README: all listed values are machine-learned estimates of what the stated method would give and should not be cited as calculations or measurements. Some random noise has been added.

For the binding energy E_b (neutral defects, energy released on pairing) of the Pd-Sb pair (Pd_Ge–Sb_Ge) in diamond-cubic Ge (Fd3̄m), estimated hybrid DFT (HSE06) yields about 1.4 eV.
The estimated hybrid DFT (HSE06) data give the binding energy (positive if they attract) (between neutral defects) for a calcium substitutional neighboring a sodium substitutional in α-germanium as 2.9 eV.
Estimated hybrid DFT (HSE06) puts the binding energy for neutral pair from neutral constituents (> 0 is attractive) for the aluminum–calcium complex (Al<sub>i</sub>–Ca<sub>Si</sub>) in diamond cubic Si (#227) at about 2.8 eV.
Turning to a selenium atom occupying a silicon lattice site paired with a zirconium interstitial (Se_Si–Zr_i) in zincblende SiGe (F-43m, chemically ordered alloy), the estimated hybrid DFT (HSE06) binding energy (positive if they attract) (between neutral defects) amounts to about 1.62 eV.
Estimated interstitial detachment energy (cost of moving the added interstitial far from the cluster, all species neutral) for interstitial Nb added to a complex of one vacancy and two Al on adjoining lattice sites in diamond cubic Si (estimated hybrid DFT (HSE06)): 2.4 eV.
